Q: What does ML-DD-RSH-CAM give for chlorine at the oxygen position in monoclinic BaSeO₃ (barium selenite) (P2₁/m, no. 11) (remark: further charges may be stable)?
A: The (+1/0) charge transition level above the VBM is 3.79 eV.

Q: What does ML-r²SCAN with HSE06 band edges give for chromium at the zinc position in monoclinic Zn₂Si₂AsP₃ (C2, no. 5) (remark: further charges may be stable)?
A: The (+1/0) charge transition level above the VBM is 0.50 eV.

Q: What does ML-DD-RSH-CAM give for aluminum at the magnesium position in monoclinic Mg₄ZnO₅ (C2/m, no. 12) (remark: further charges may be stable)?
A: The (+1/0) charge transition level above the VBM is 7.29 eV.

Q: What does ML-HSE06 hybrid DFT give for fluorine at the selenium position in triclinic TeSe (P1, no. 1) (remark: further charges may be stable)?
A: The (+1/0) charge transition level above the VBM is 0.52 eV.

Task: estimate the ML-HSE06 hybrid DFT result for selenium at the phosphorus position in cobalt triphosphide skutterudite (remark: further charges may be stable).
Answer: (+1/0) charge transition level above the VBM 0.16 eV

Q: What does ML-HSE06 hybrid DFT give for an indium antisite on the barium site in triclinic BaInGaTe₄ (P1̄, no. 2) (remark: further charges may be stable)?
A: The (+1/0) charge transition level above the VBM is 0.61 eV.

Q: What does ML-DD-RSH-CAM give for a fluorine vacancy in cubic Sr₅Cu₂Sb₃F₂₉ (Pa3̄, no. 205) (remark: further charges may be stable)?
A: The (+1/0) charge transition level above the VBM is 7.02 eV.

Q: What does ML-HSE06 hybrid DFT give for aluminum at the magnesium position in monoclinic Mg₃Te₂Se (Cc, no. 9) (remark: further charges may be stable)?
A: The (+1/0) charge transition level above the VBM is 2.93 eV.

Q: What does ML-r²SCAN with HSE06 band edges give for oxygen at the arsenic position in monoclinic Zn₂Si₂As₃P (C2, no. 5) (remark: further charges may be stable)?
A: The (+1/0) charge transition level above the VBM is 1.08 eV.

Q: What does ML-r²SCAN with HSE06 band edges give for W on Ta's site in Ta2O5 (C2/c) (remark: further charges may be stable)?
A: The (+1/0) charge transition level above the VBM is 3.62 eV.

Q: What does ML-r²SCAN+rVV10 with HSE06 band edges give for nitrogen at the oxygen position in cubic PbO (plumbous oxide) (Fm3̄m, no. 225) (remark: further charges may be stable)?
A: The (+1/0) charge transition level above the VBM is 0.28 eV.

Q: What does ML-r²SCAN with HSE06 band edges give for Se vacancy in Sn8GePbSe3O16 (I41md) (remark: further charges may be stable)?
A: The (+1/0) charge transition level above the VBM is 1.22 eV.

Task: estimate the ML-r²SCAN+rVV10 with HSE06 band edges result for the strontium self-interstitial in monoclinic SrBi₂O₄ (C2/m, no. 12) (remark: further charges may be stable).
Answer: (+1/0) charge transition level above the VBM 3.49 eV

Q: What does ML-DD-RSH-CAM give for palladium at the indium position in monoclinic Bi₃InSn₂Se₈ (C2/m, no. 12) (remark: further charges may be stable)?
A: The (+1/0) charge transition level above the VBM is 0.07 eV.

Task: estimate the ML-HSE06 hybrid DFT result for hafnium at the lanthanum position in tetragonal LaCuOSe (lanthanum copper oxyselenide) (P4/nmm, no. 129) (remark: further charges may be stable).
Answer: (+1/0) charge transition level above the VBM 1.81 eV

Q: What does ML-HSE06 hybrid DFT give for interstitial O in EuScO3 (Pnma) (remark: further charges may be stable)?
A: The (+1/0) charge transition level above the VBM is 0.45 eV.

Q: What does ML-DD-RSH-CAM give for a sulfur antisite on the hydrogen site in triclinic C₁₄H₁₀S₅ (P1̄, no. 2) (remark: further charges may be stable)?
A: The (+1/0) charge transition level above the VBM is 1.24 eV.

Task: estimate the ML-r²SCAN with HSE06 band edges result for Mg on Cu's site in CuInS2 (I-42d) (remark: further charges may be stable).
Answer: (+1/0) charge transition level above the VBM 1.16 eV

Task: estimate the ML-DD-RSH-CAM result for Zr on Gd's site in Ca2GdNbO6 (R3) (remark: further charges may be stable).
Answer: (+1/0) charge transition level above the VBM 5.39 eV

Q: What does ML-r²SCAN with HSE06 band edges give for an interstitial hydrogen atom in tetragonal AgInS₂ (silver indium disulfide) (I4̄2d, no. 122) (remark: further charges may be stable)?
A: The (+1/0) charge transition level above the VBM is 1.45 eV.

Q: What does ML-r²SCAN with HSE06 band edges give for chlorine at the oxygen position in orthorhombic Bi₂GeO₅ (Cmc2₁, no. 36) (remark: further charges may be stable)?
A: The (+1/0) charge transition level above the VBM is 3.50 eV.

Task: estimate the ML-HSE06 hybrid DFT result for S vacancy in LaHo3S6 (P21/m) (remark: further charges may be stable; 4f levels left out).
Answer: (+1/0) charge transition level above the VBM 1.79 eV

Task: estimate the ML-HSE06 hybrid DFT result for interstitial H in Cu3Si2As4S3Br11 (P21/c) (remark: further charges may be stable).
Answer: (+1/0) charge transition level above the VBM 0.81 eV

Task: estimate the ML-r²SCAN with HSE06 band edges result for Ni on Zn's site in Zn4V2O9 (P21) (remark: further charges may be stable).
Answer: (+1/0) charge transition level above the VBM 1.08 eV